Surrogate-model predictions

compound & functional & remark & work of separation [J/m²] \\
\hline
Im-3m Cr(100) on Pm-3m ZrRu(100) & estimated r2SCAN+rVV10 & - & 4.5 \\
NbP (101) on a CeO$_{2}$ (111) substrate & estimated r2SCAN+rVV10 & this method failed a lab check: work of separation & 1.9 \\